Machine-learning estimates, not calculations

Formula, Theory, Remark, Work of separation [J/m²]
interface between Os(0001) and LaOBr(001), ML-estimated r²SCAN+rVV10, this method failed a lab check: a work of adhesion's change between two substrates, 0.6
cubic HfW2(111)/TiO2(101) (P42/mnm) interface, ML-estimated r²SCAN+rVV10, this method failed a lab check: work of separation, 3.5
cubic LuIr2(111)/cubic YPt2(111) interface, ML-estimated r²SCAN+rVV10, -, 5.1
hexagonal YGa2(10-11)/cubic Li2Te(111) interface, ML-estimated r²SCAN+rVV10, this method failed a lab check: work of separation, 0.7
Fm-3m SrS(100) on P-3m1 CaMg2N2(0001), ML-estimated r²SCAN+rVV10, -, 0.6
orthorhombic CdP2(100)/hexagonal BN(0001) interface, ML-estimated r²SCAN+rVV10, -, 0.3
orthorhombic OsSb2(010)/tetragonal MgF2(110) interface, ML-estimated r²SCAN+rVV10, -, 0.4
hexagonal Pm(0001)/orthorhombic CrB4(001) interface, ML-estimated r²SCAN+rVV10, -, 3.4
P21/c MoO2(100) on Pm-3m RbCaF3(110), ML-estimated r²SCAN+rVV10, this method failed a lab check: work of separation, 1.6
hexagonal LiPd(0001)/hexagonal YSi2(10-10) interface, ML-estimated r²SCAN+rVV10, -, 2.7
cubic Co2FeAl(111)/tetragonal MoO2(001) interface, ML-estimated r²SCAN+rVV10, -, 2.8
cubic CaO(100)/orthorhombic SrGd2O4(001) interface, ML-estimated r²SCAN+rVV10, -, 1.1